Machine-learning estimates, not calculations

compound  method  ideal work of separation [J m⁻²]
film of trigonal BaMg$_2$Bi$_2$ (10$\bar{1}$1) on rhombohedral Sr$_2$NBr (10$\bar{1}$4)  ML-r2SCAN+rVV10  0.6